ML-r2SCAN predicts that Sr2Pd6YGe [R-3m] has a width of hyperbolic range of 0.000 eV. ML-r2SCAN shifted to the HSE06 gap gives FrTaAl2O6 [Pmn21] a refractive index at 589 nm of 1.77.